Estimated by a model fitted to DFT

ML-r²SCAN run on WSe2 (P6_3/mmc, no. 194), Si_i migration, bulk 2H, 2- charge state finished: migration barrier = 1.26 eV
ML-HSE run on ZnS (F-43m, no. 216), diffusion of the Hf_Zn-V_Zn complex, zinc-blende, neutral charge state finished: migration barrier = 1.63 eV
estimated r²SCAN run on CdTe (F-43m), O migration by the vacancy mechanism, zinc-blende, on Te's site, paired with a vacancy of Te, charge -2 finished: migration barrier = 1.88 eV
ML-predicted r²SCAN run on ZrSiO4 (I4_1/amd, no. 141), Ca_i migration, zircon-type, 2+ charge state finished: migration barrier = 0.31 eV
surrogate r²SCAN run on TiO2 (P42/mnm), Pd migration by the interstitial mechanism, rutile, charge +3 finished: migration barrier = 1.16 eV
ML-predicted r²SCAN run on HfO2 (Pca2_1, no. 29), Mn_i migration, polar orthorhombic, 2+ charge state finished: migration barrier = 2.78 eV
surrogate r²SCAN run on Al2O3 (C2/m, no. 12), Ru_i migration, θ-phase, 2+ charge state finished: migration barrier = 1.24 eV
ML-estimated HSE run on CaF2 (Fm-3m), Br migration by the interstitial mechanism, fluorite-type, charge +1 finished: migration barrier = 1.36 eV
ML-estimated r²SCAN run on NiSi (Pnma, no. 62), diffusion of the Ge_Ni-V_Ni complex, orthorhombic finished: migration barrier = 2.33 eV
surrogate r²SCAN run on HfSiO4 (I4_1/amd, no. 141), Mn_i migration, zircon-type, 3+ charge state finished: migration barrier = 0.73 eV
estimated r²SCAN run on YOF (R-3m), As migration by the interstitial mechanism, rhombohedral, charge +3 finished: migration barrier = 1.87 eV
ML-HSE run on ZrO2 (P4_2/nmc, no. 137), diffusion of the S_O-V_O complex, tetragonal, neutral charge state finished: migration barrier = 2.7 eV
surrogate HSE run on Cu2O (Pn-3m, no. 224), Mn_i migration, cuprite, 3+ charge state finished: migration barrier = 0.67 eV
surrogate r²SCAN run on SiC (F-43m, no. 216), Sn_i migration, 3C, neutral charge state finished: migration barrier = 2.28 eV
surrogate HSE run on ZnTe, Co_i migration, neutral charge state finished: migration barrier = 0.28 eV
ML-predicted r²SCAN run on MgO, C_i migration, 2- charge state finished: migration barrier = 2.14 eV
ML-estimated r²SCAN run on GaAs, Ba_i migration, 2+ charge state finished: migration barrier = 1.42 eV
ML-predicted r²SCAN run on Al5Y3O12 (Ia-3d, no. 230), Ca_i migration, garnet, 2+ charge state finished: migration barrier = 0.82 eV
estimated r²SCAN run on AlLaO3 (R-3c, no. 167), Mn_i migration, rhombohedral, neutral charge state finished: migration barrier = 0.96 eV
ML-predicted r²SCAN run on TaC (Fm-3m), Hf migration by the vacancy mechanism, rock-salt, on Ta's site, paired with a vacancy of Ta finished: migration barrier = 4.93 eV
ML-r²SCAN run on Ga2O3 (C2/m, no. 12), diffusion of the Sr_Ga-V_Ga complex, β-phase, 4- charge state finished: migration barrier = 2.39 eV
ML-r²SCAN run on BeO (P6_3mc, no. 186), As_i migration, wurtzite, 5+ charge state finished: migration barrier = 3.42 eV
surrogate r²SCAN run on CoSi2 (Fm-3m, no. 225), diffusion of the S_Si-V_Si complex, fluorite-type finished: migration barrier = 2.15 eV
ML-predicted HSE run on Si, As_i migration, neutral charge state finished: migration barrier = 0.33 eV
estimated r²SCAN run on InP, Ti_i migration, 1+ charge state finished: migration barrier = 1.34 eV
ML-estimated r²SCAN run on ordered In0.5Ga0.5As (P-4m2, no. 115), Fe_i migration, ordered zinc-blende, 3+ charge state finished: migration barrier = 0.79 eV
ML-HSE run on GaP, Hf_i migration, 4+ charge state finished: migration barrier = 2.11 eV
ML-predicted r²SCAN run on WS2 (P6_3/mmc, no. 194), In_i migration, bulk 2H, 1+ charge state finished: migration barrier = 1.43 eV
surrogate r²SCAN run on AlAs, Pd_i migration, 2+ charge state finished: migration barrier = 0.66 eV
ML-r²SCAN run on Si2N2O (Cmc2_1, no. 36), diffusion of the I_N-V_N complex, orthorhombic, 3+ charge state finished: migration barrier = 4.24 eV
ML-predicted r²SCAN run on ZrN (Fm-3m, no. 225), diffusion of the Ba_N-V_N complex, rock-salt finished: migration barrier = 3.5 eV
ML-estimated r²SCAN run on SiO2 (P3_221, no. 154), Sb_i migration, α-quartz, neutral charge state finished: migration barrier = 0.69 eV